{"compound": "VPt on α-Ga2O3(11-20)", "method": "ML-r2SCAN", "interface energy [J m⁻²]": -0.89}